This document contains no calculations or measurements, only machine-learned estimates of what each named method would give. Some random noise has been added.

In this work, the segregation energy (minimum dopant energy over interface sites minus its energy within the semiconductor) for the O interstitial at an interface site in the NbB2/Si(110) stack (remark: an idealized interface) at the ML-predicted r2SCAN level is -0.6 eV.
As for the nearest-neighbour configuration of P occupying one W site and P at a site normally held by Se in monolayer WSe2, the pair binding energy (neutral charge states, negative if unbound) with ML-predicted HSE06 comes out at 0.81 eV.
We consider a single Na interstitial at the plane of contact between Er3Si5 and Ge(001) (remark: an idealized interface), for which the ML-predicted r2SCAN interface segregation energy (referenced to the dopant inside the semiconductor, negative if the best interface site attracts it) is -0.5 eV.
In this work, the pair dissociation energy (energy needed to split the neutral pair into isolated neutral defects) for the first-neighbour pair formed by an interstitial Ta atom and Cl at an interstitial site in silicon at the ML-predicted HSE06 level is 0.7 eV.
ML-predicted r2SCAN predicts the work of separation (relaxed, with the impurity staying on whichever surface gives the lower energy) for the Pt3Sn(111)/MgF2(101) (rutile structure) interface with Cl at 11.8 atoms per nm² (remark: not checked against measurements) to be 0.1 J/m².
The neutral-interstitial binding energy that ML-predicted HSE06 assigns to the Co interstitial added to a monovacancy with one Se substituted in its first shell in Ge is 3.15 eV.
